Formula; Symmetry; System; Functional; Remark; Result
ordered Ga₀.₂₅Al₀.₇₅As; R3m, no. 160; magnesium substitutional on gallium (Mg_Ga), in the growth that favours it most; ML-r2SCAN+rVV10 with HSE06 band edges; further charges may be stable; formation energy with Fermi level in mid gap 0.32 eV
ZrRhSb; F-43m; Te on Sb's site, in the growth that favours it most; ML-r2SCAN with HSE06 band edges; further charges may be stable; formation energy with Fermi level in mid gap -0.08 eV
Cu₂GeS₃; Cc, no. 9; gadolinium substitutional on copper (Gd_Cu), in the growth that favours it most; ML-r2SCAN with HSE06 band edges; further charges may be stable; formation energy with Fermi level in mid gap 2.61 eV
Zn₃InGaO₆; R3m, no. 160; iridium substitutional on oxygen (Ir_O), in the growth that favours it most; ML-r2SCAN with HSE06 band edges; further charges may be stable; formation energy with Fermi level in mid gap 2.71 eV
ordered CdTe₀.₅S₀.₅; P4̄m2, no. 115; antimony substitutional on tellurium (Sb_Te); an ML model of the study of a defect (r2SCAN+rVV10, against HSE06's band edges, with one trapped carrier's self-interaction removed); further charges may be stable; defect's formation energy in mid-gap, under the growth that favours it 0.88 eV
Zn₃BeO₄; I4̄2m, no. 121; nitrogen substitutional on oxygen (N_O); an ML model of the study of a defect (r2SCAN, against HSE06's band edges); further charges may be stable; defect's formation energy in mid-gap, under the growth that favours it 2.58 eV
Hg₂CdTe₂Se; Cmc2₁, no. 36; boron at an interstitial site (Bᵢ); an ML model of the study of a defect (r2SCAN+rVV10, against HSE06's band edges); further charges may be stable; defect's formation energy in mid-gap, under the growth that favours it 2.09 eV
BaLa₂O₄; Pnma, no. 62; vacancy on the barium sublattice (V_Ba), in the growth that favours it most; ML-r2SCAN with HSE06 band edges; further charges may be stable; formation energy with Fermi level in mid gap 0.05 eV
Ag₂CdSnSe₃S; Cm, no. 8; manganese substitutional on tin (Mn_Sn), in the growth that favours it most; ML-r2SCAN with HSE06 band edges; further charges may be stable; formation energy with Fermi level in mid gap 1.07 eV
Sc₂O₃; Ia3̄, no. 206; hafnium substitutional on scandium (Hf_Sc), in the growth that favours it most; ML-r2SCAN with HSE06 band edges; further charges may be stable; formation energy with Fermi level in mid gap -1.71 eV
ordered ZnTe₀.₅Se₀.₅; P4̄m2, no. 115; terbium substitutional on zinc (Tb_Zn), in the growth that favours it most; ML-r2SCAN+rVV10 with HSE06 band edges; further charges may be stable; formation energy with Fermi level in mid gap 1.36 eV
CaGa₂As₂; R3̄m, no. 166; sulfur substitutional on arsenic (S_As), in the growth that favours it most; ML-r2SCAN with HSE06 band edges; further charges may be stable; formation energy with Fermi level in mid gap 2.09 eV
CaZn₂P₂; P3̄m1, no. 164; vacancy on the calcium sublattice (V_Ca), in the growth that favours it most; ML-r2SCAN with HSE06 band edges; further charges may be stable; formation energy with Fermi level in mid gap 0.27 eV
Sc₂S₃; Fddd, no. 70; germanium substitutional on sulfur (Ge_S); an ML model of the study of a defect (r2SCAN, against HSE06's band edges); further charges may be stable; defect's formation energy in mid-gap, under the growth that favours it 1.78 eV
ZnGeO₃; R3̄, no. 148; hydrogen at an interstitial site (Hᵢ); an ML model of the study of a defect (r2SCAN, against HSE06's band edges); further charges may be stable; defect's formation energy in mid-gap, under the growth that favours it 0.24 eV
Cs₂PbO₂; P1̄, no. 2; fluorine substitutional on oxygen (F_O); an ML model of the study of a defect (r2SCAN+rVV10, against HSE06's band edges); further charges may be stable; defect's formation energy in mid-gap, under the growth that favours it 0.65 eV
Ba4Al2TeW3O19; P-4; O vacancy, in the growth that favours it most; ML-r2SCAN with HSE06 band edges; further charges may be stable; formation energy with Fermi level in mid gap 1.35 eV
Zn₂SiO₄-IV; -; boron at an interstitial site (Bᵢ); an ML model of the study of a defect (r2SCAN, against HSE06's band edges); further charges may be stable; defect's formation energy in mid-gap, under the growth that favours it 1.54 eV
LaHfCu₂MoSeS₅; C2/c, no. 15; vacancy on the sulfur sublattice (V_S), in the growth that favours it most; ML-r2SCAN with HSE06 band edges; further charges may be stable; formation energy with Fermi level in mid gap 2.34 eV
ordered In₀.₅Ga₀.₅IrS₃; P2₁/m, no. 11; indium-on-iridium antisite defect (In_Ir), in the growth that favours it most; ML-r2SCAN with HSE06 band edges; further charges may be stable; formation energy with Fermi level in mid gap 0.62 eV
Sr₄AlNbO₈; P2₁/c, no. 14; fluorine substitutional on oxygen (F_O), in the growth that favours it most; ML-r2SCAN with HSE06 band edges; further charges may be stable; formation energy with Fermi level in mid gap -0.69 eV
ordered Cd₀.₈Mg₀.₂Te; I4̄, no. 82; vacancy on the tellurium sublattice (V_Te), in the growth that favours it most; ML-r2SCAN+rVV10 with HSE06 band edges; further charges may be stable; formation energy with Fermi level in mid gap 1.81 eV
KLi₄NbO₅; P1̄, no. 2; tantalum substitutional on niobium (Ta_Nb), in the growth that favours it most; ML-r2SCAN with HSE06 band edges; further charges may be stable; formation energy with Fermi level in mid gap -0.45 eV
ordered Mg₀.₂₅Cd₀.₇₅Te; I4̄2m, no. 121; cobalt substitutional on magnesium (Co_Mg), in the growth that favours it most; ML-r2SCAN+rVV10 with HSE06 band edges; further charges may be stable; formation energy with Fermi level in mid gap 0.46 eV